Estimated by a model fitted to DFT

compound  method  remark  result
AgAlSe2 (101)/NaBr (110) junction  ML-estimated r²SCAN+rVV10  -  work of separation per unit area 0.37 J m-2
Fm-3m HfC(100) on I4/mmm NbGa3(001)  ML-estimated r²SCAN+rVV10  -  work of separation per unit area 2.43 J m-2
YIr2 (110)/Pt (100) junction  ML-estimated r²SCAN+rVV10  -  work of separation per unit area 4.47 J m-2
Ta2GaC (0001)/CuMnAs (100) junction  ML-estimated r²SCAN+rVV10  -  work of separation per unit area 3.71 J m-2
ZrRu (110)/BaSi2O5 (100) junction  ML-estimated r²SCAN+rVV10  this method failed a lab check: work of separation  work of separation per unit area 1.05 J m-2
LaB6 (111)/CaPtF6 (01-12) junction  ML-estimated r²SCAN+rVV10  this method failed a lab check: work of separation  work of separation per unit area 1.06 J m-2
Mg3Sb2 (0001)/TiO2 (112) [I41/amd] junction  ML-estimated r²SCAN+rVV10  -  work of separation per unit area 0.95 J m-2
YGa2 (11-20)/Bi2Ir2O7 (111) junction  ML-estimated r²SCAN+rVV10  -  work of separation per unit area 2.83 J m-2
LuMg (110)/SnO2 (100) junction  ML-estimated r²SCAN+rVV10  this method failed a lab check: work of separation  work of separation per unit area 5.27 J m-2
Pm-3m ZrRh3(100) on P4/mmm TiAl(001)  ML-estimated r²SCAN+rVV10  -  work of separation per unit area 6.76 J m-2
Pt2Te3 (0001)/PtS (101) junction  ML-estimated r²SCAN+rVV10  this method failed a lab check: work of separation  work of separation per unit area 0.6 J m-2
BaO-ended BaTiO3 (001) (cubic perovskite structure) covered by Rh (001)  ML-estimated r²SCAN+rVV10  this method failed a lab check: a work of adhesion's change between two substrates  interface separation energy 0.89 J m-2